ML estimates for possibly hypothetical materials (not first-principles results):

compound	space group	method	phonon free energy at 50 K [meV/atom]
BaAl2Te4	P4/nbm	ML-r2SCAN+rVV10	25.6